A fitted model's guesses for real and hypothetical materials (not simulated directly)

According to ML-DFT (r2SCAN), largely disordered La3Hf/SiO2 (remark: a learned potential made the glass; this method failed a lab check) has an effective work function (EWF) of 3.06 eV.
According to ML-DFT (r2SCAN), crystalline Ti3Ru/ZrO2 (remark: a learned potential made the glass; this method failed a lab check) has an effective work function (EWF) of 3.62 eV.
According to ML-DFT (r2SCAN), AlRu/Al2O3 (remark: a learned potential made the glass; this method failed a lab check) has an effective work function (EWF) of 3.94 eV.
At the ML-DFT (r2SCAN) level, crystalline TaTc on amorphous HfSiO4 (remark: a learned potential made the glass; this method failed a lab check) shows an effective work function (EWF) of 4.29 eV.
At the ML-DFT (r2SCAN) level, Y3Re/HfO2 (remark: a learned potential made the glass; this method failed a lab check) shows an effective work function (EWF) of 3.28 eV.
According to ML-DFT (r2SCAN), Hf3Sb/HfSiO4 (remark: a learned potential made the glass; this method failed a lab check) has an effective work function (EWF) of 3.92 eV.
At the ML-DFT (r2SCAN) level, AlFe/SiO2 (remark: a learned potential made the glass; this method failed a lab check) shows an effective work function (EWF) of 3.90 eV.
At the ML-DFT (r2SCAN) level, crystalline OsHf/Al2O3 (remark: a learned potential made the glass; this method failed a lab check) shows an effective work function (EWF) of 3.89 eV.